| Crystal | Space group | Case | Functional | Energy to exchange two nearby atoms [eV] |
|---|---|---|---|---|
| PdIr₂Ge | Pmc2₁, orthorhombic | pair of Ir_Pd and Pd_Ir antisite defects, charge: 0 | ML-r2SCAN | -0.04 |